Estimated by a model fitted to DFT

## wurtzite BeO (space group P63mc), complex of a La_Be substitution and S replacing an O atom
ML-estimated HSE06 results
binding energy in the neutral charge state: 1.13 eV

## GaAs, +2 state of mobile interstitial Te, zinc-blende
ML-predicted r2SCAN results
hopping barrier for long-range diffusion: 1.36 eV